None of the values below was calculated or measured; each is a machine-learned estimate of what the named method would yield. Some random noise has been added.

What does ML-estimated HSE06 give for the interstitial trapping energy of the complex formed when a single Nb interstitial joins a cluster of one P substituted next to a vacancy in silicon (remark: all defects neutral)? 3.09 eV.
For the Ni(111)-on-RuO2(100) (rutile structure) interface carrying N impurities at 1.8e14 cm⁻² (remark: this method has passed no lab check, and failed one on pairs that react), the relaxed work of adhesion expected from ML-estimated r2SCAN+rVV10 is about 2.5 J/m².
If you need the binding energy (energy released when two neutral defects form a neutral pair) for a defect pair in SiC (F-43m) with the Ti_Si substitutional defect next to an extra O atom between lattice sites, ML-estimated HSE06 gives about 1.5 eV.
Modelling substitutional P on the Ge site at the CaSi/Ge(001) interface (remark: an idealized interface) with ML-estimated r2SCAN, one finds that the dopant segregation energy (best interface site relative to the semiconductor interior, negative if the interface is preferred) is -1.25 eV.
Checked the ML-estimated HSE06 pair dissociation energy (energy needed to split the neutral pair into isolated neutral defects) for a pair of adjacent defects in HfSiO4 (I41/amd) comprising an interstitial W atom and an interstitial Sc atom and got 0.3 eV.
Q: What is the ML-estimated r2SCAN dopant segregation energy for the Zr_i defect sitting between the LaSe (relaxed from COD 1539378) film and the SiGe(001) surface (remark: an idealized interface)? A: about -2.1 eV.
The ML-estimated r2SCAN+rVV10 prediction for the relaxed film-substrate work of separation of the Cu(111)/anti-rutile-type Ti2N(111) interface after the addition of 12.5 atoms of Cl per square nanometre (remark: this method has passed no lab check, and failed one on pairs that react) is about 1.56 J/m2.
The relaxed separation work (lower of the values for leaving the impurity on the film or on the substrate) for zircon-type ScPO4(100) coated with In(101), with Cl at a dose of 5.3e14 cm^-2 at the boundary (remark: not checked against measurements), according to ML-estimated r2SCAN, is about 0.4 J/m².
According to ML-estimated r2SCAN, the energy of segregation (dopant at the optimal interface site minus dopant in the semiconductor) for the Co interstitial at the plane of contact between Nb3Ge and SiGe(110) (remark: an idealized interface) equals -2.64 eV.
For the complex formed when the Li interstitial joins the AlV complex in Si (Fd-3m), the ML-estimated HSE06 sequential binding energy (energy with which the preformed neutral cluster holds one further neutral interstitial) is 1.6 eV.
Within the ML-estimated HSE06 approximation, the interstitial-to-cluster binding energy for a single Si3V defect in Ge after capturing the Ru_i defect (remark: all defects neutral) takes the value 5.0 eV.
For reference, the ML-estimated HSE06 binding energy (neutral pair relative to its separate neutral parts, positive if bound) for the nearest-neighbour pair of Ba occupying one Ca site and substitutional Bi on the F site in CaF2 (Fm-3m) is 0.7 eV.
For the segregation energy per dopant atom for a single Mg atom replacing Si at the interface of Si(001) with an overlayer of Ti3Sb (relaxed from COD 1531827) (remark: an idealized interface), the ML-estimated r2SCAN value is -2.7 eV.
The interstitial-to-cluster binding energy that ML-estimated HSE06 assigns to a cluster of three As substituted next to a vacancy in Si after capturing interstitial N (remark: all defects neutral) is 1.8 eV.
